{"compound": "glassy silicon-arsenic-antimony-selenium (13 at.% Si, 15 at.% As, 7 at.% Sb and 65 at.% Se)", "method": "ML-r2SCAN", "remark": "a learned potential made the glass", "static dielectric constant": 9.7}
{"compound": "Pnma PtGe(001) on I4/mmm NbGa3(001)", "method": "ML-r2SCAN+rVV10", "remark": "this method failed a lab check", "work of separation [J/m²]": 2.39}
{"compound": "YMgGaO4", "space_group": "Pnma", "method": "ML-r2SCAN", "estimated band gap [eV]": 4.15}
{"compound": "Sr2Cu4Ge3Sb", "space_group": "P-4m2", "method": "ML-r2SCAN", "bulk modulus [GPa]": 76}
{"compound": "ScCrFe2 (110) surface", "space_group": "Fm-3m", "method": "ML-r2SCAN", "work function [eV]": 3.87}
{"compound": "glassy germanium-tellurium-sulfur (43 at.% Ge, 27 at.% Te and 30 at.% S)", "method": "ML-r2SCAN+D3", "remark": "a learned potential made the glass", "estimated gap without tail states [eV]": 1.30}
{"compound": "Tl3ZrSb3S8", "space_group": "R-3m", "method": "ML-HSE06", "estimated band gap [eV]": 0.83}
{"compound": "largely disordered Sc3Ni gate electrode on a-Al2O3", "method": "ML-r2SCAN", "remark": "a learned potential made the glass", "unrelaxed work of separation [J/m²]": 4.47}